Machine-learning estimates, not calculations

- HfZrO4 (Pc), nearest-neighbor pair of Re in place of one Zr atom and Ag at a Hf site, an ordered alloy: ML-estimated HSE06 energy gain upon Ag_Hf(-3) + Re_Zr(+2) → Ag_Hf–Re_Zr(-1) 1.23 eV
- monoclinic HfO2, Se on O's site next to interstitial H: estimated HSE06 defect-pair binding energy for Se_O(0) + H_i(+1) → Se_O–H_i(+1) 0.35 eV
- alpha-quartz SiO2 (P3221), cadmium at the silicon position paired with vanadium at an interstitial site: ML-estimated HSE binding energy of the complex (neutral defects, energy released on pairing) 7.84 eV
- α-GaN, empty N lattice site as a nearest neighbour of one Si atom in place of a host Ga atom: ML-estimated HSE06 binding energy for Si_Ga(+1) + v_N(0) → Si_Ga–v_N(+1) -0.27 eV
- Si-I, Ni interstitial beside interstitial N: ML-estimated HSE06 reaction energy gain for N_i(-1) + Ni_i(0) → N_i–Ni_i(-1) 0.86 eV
- 3C-SiC, W_C-V_Si pair: ML-estimated HSE06 energy lowering upon pairing, W_C(+2) + v_Si(-1) → W_C–v_Si(+1) 4.65 eV
- bixbyite In2O3 (Ia-3), molybdenum atom occupying an indium site beside a copper atom occupying an indium site: ML-HSE06 energy lowering upon pairing, Cu_In(-1) + Mo_In(+2) → Cu_In–Mo_In(+1) 2.22 eV
- α-Al2O3 (R-3c), Al interstitial with a vacant O site as its nearest neighbour: surrogate HSE06 association energy for v_O(0) + Al_i(0) → v_O–Al_i(0) 3.89 eV